ML estimates (not simulated directly)

- Ca3MgBr8 in R-3m: ML-r2SCAN+rVV10 energy separation to the next conduction band 0.27 eV
- Li5NdO4 in P2/m: ML-DFT-r2SCAN energy separation to the next conduction band 0.54 eV